## Ag2HgGeTe2S2 [Fmm2]
ML-r²SCAN with spin–orbit coupling results
valence-band spin splitting: 49.94 meV

## Pa2BiS [R-3m]
ML-r2SCAN meta-GGA results
elastic modulus c13: 83 GPa

## Tl2LiIrF6 [P1]
ML-r2SCAN meta-GGA results
estimated minimum vertical band gap in the presence of SOC: 1.84 eV

## MgSe2 [Pa-3], N incorporated on the Se sublattice, in the growth limit that most favours this defect
ML-r²SCAN with HSE06 band edges results
remark: further charges may be stable
energy of formation for net charge 0 with the electron chemical potential at the VBM: 3.84 eV

## CaBi6O4(PO4)4 [P-1]
ML-r²SCAN shifted to the HSE06 gap with spin–orbit coupling results
ideal solar cell efficiency for a 0.5 μm thick absorber with direct absorption only: 0.0 %

## Eu4BaCl10 [Immm]
ML-r2SCAN meta-GGA results
V/N: 28.4 A^3/atom

## CuCrP2S6 (copper chromium thiophosphate) [C2/c]
ML-r²SCAN+rVV10 results
V/N: 19.6 A^3/atom

## Sr2Mn(NO4)2 [P21/c], T/K = 300
ML-r²SCAN+U results
median relaxation time τ of the heat carriers: 2.63 ps

## Cu2WTe2Se2 [Fmm2]
ML-r2SCAN meta-GGA results
first-moment Debye temperature: 272 K

## TaOI3 (tantalum oxide triiodide) [C2/m]
ML-r²SCAN+rVV10 results
mean sound velocity v_m: 1.71 km/s

## Mn2WCr [Fm-3m]
ML-r2SCAN meta-GGA results
estimated band gap with SOC: 0.00 eV

## GaAg2BS4 [P21/c]
ML-r2SCAN meta-GGA results
Young's modulus: 55 GPa